Output of a DFT surrogate for materials that may not exist (not first-principles results)

LaY3Se6 (P21/m), at 300 K
functional: ML-DFT-r2SCAN
volumetric heat capacity at constant volume: 1.47 MJ/(m³ K)

tetragonal AuAgRu<sub>4</sub> (P4/mmm, no. 123)
functional: ML-DFT-r2SCAN
density of states at the Fermi level with spin-orbit coupling: 0.76 per eV per atom